Estimated by a model fitted to DFT

Q: What does ML-DFT-HSE06 give for the complex formed by a C substitutional on O and a N substitutional on O (C_O–N_O) in wurtzite zinc(II) oxide [#186] (remark: shallow levels aren't counted)?
A: The transition level (1-/1+) above Ev is 1.96 eV.

Task: estimate the ML-estimated DFT-r2SCAN result for migration of the Hf_N–V_N pair in TaN (tantalum mononitride) [#187] (WC-type).
Answer: migration barrier 4.74 eV

Q: What does ML-estimated DFT-HSE06 give for the complex formed by a Nb substitutional on Zn and interstitial vanadium in InGaZnO4 (IGZO) [#10] (an ordered alloy) (remark: shallow levels aren't counted)?
A: The double donor level (1+/2+) above Ev is 2.51 eV.

Q: What does estimated DFT-HSE06 give for the complex formed by a S substitutional on O and interstitial Mn (S_O–Mn_i) in bixbyite indium sesquioxide?
A: The complex binding energy (S_O^{4+} + Mn_i^{3+} ⇌ (S_O–Mn_i)^{7+}, energy released on pairing) is -2.66 eV.

Task: estimate the ML-estimated DFT-HSE06 result for the complex formed by a S substitutional and interstitial Fe (S_Si–Fe_i) in diamond cubic silicon [#227].
Answer: complex binding energy (S_Si^{1+} + Fe_i^{0} ⇌ (S_Si–Fe_i)^{1+}, energy released on pairing) 0.73 eV

Task: estimate the ML-predicted DFT-HSE06 result for the complex formed by a W substitutional on Ga and an O interstitial (W_Ga–O_i) in monoclinic gallia.
Answer: complex binding energy (neutral defects, energy released on pairing) 2.03 eV

Q: What does ML-predicted DFT-HSE06 give for vanadium migration by the interstitial mechanism in SiC [P63mc] (4H, charge +2)?
A: The migration barrier is 3.18 eV.

Q: What does ML-DFT-HSE06 give for the complex formed by a Si substitutional on Cu and an Y substitutional on Cu (Si_Cu–Y_Cu) in Cu2O (dicopper oxide) [#224]?
A: The complex binding energy (Fermi energy at the conduction band edge, energy released on pairing) is 0.17 eV.

Task: estimate the ML-DFT-HSE06 result for the complex formed by a Ga substitutional on O and a Te substitutional on O (Ga_O–Te_O) in alpha-beryllia (remark: shallow levels aren't counted).
Answer: triple acceptor level (3-/2-) above Ev 7.59 eV

Q: What does surrogate DFT-HSE06 give for the complex formed by a B substitutional on Si and interstitial Fe (B_Si–Fe_i) in alpha-quartz silicon dioxide?
A: The complex binding energy (B_Si^{1-} + Fe_i^{1+} ⇌ (B_Si–Fe_i)^{0}, energy released on pairing) is 1.79 eV.

Task: estimate the ML-predicted DFT-HSE06 result for S on Ge's site next to interstitial Be in diamond-cubic Ge [Fd-3m].
Answer: complex binding energy (S_Ge^{0} + Be_i^{2+} ⇌ (S_Ge–Be_i)^{2+}, energy released on pairing) 1.36 eV

Q: What does ML-DFT-HSE06 give for the complex formed by a Ga substitutional on O and a Zr substitutional on Al (Ga_O–Zr_Al) in corundum (aluminium oxide)?
A: The complex binding energy (Ga_O^{3+} + Zr_Al^{1+} ⇌ (Ga_O–Zr_Al)^{4+}, energy released on pairing) is -0.7 eV.

Task: estimate the ML-estimated DFT-HSE06 result for Ag on Zr's site next to Ca on Zr's site in monoclinic ZrO2 [P21/c].
Answer: complex binding energy (Ag_Zr^{0} + Ca_Zr^{0} ⇌ (Ag_Zr–Ca_Zr)^{0}, energy released on pairing) 0.94 eV

Task: estimate the ML-predicted DFT-HSE06 result for the complex formed by an Y substitutional on Hf and interstitial K (Y_Hf–K_i) in monoclinic hafnium dioxide (remark: shallow levels aren't counted).
Answer: donor level (0/1+) above Ev 0.3 eV

Task: estimate the estimated DFT-HSE06 result for Cl on O's site next to Sr on Ge's site in α-quartz GeO2 [P3121] (remark: shallow levels aren't counted).
Answer: triple donor level (2+/3+) above Ev 0.23 eV

Q: What does ML-DFT-r2SCAN give for diffusion of interstitial Cr in GaAs (gallium(III) arsenide) [#216] (zinc-blende, q = +3)?
A: The migration barrier is 1.31 eV.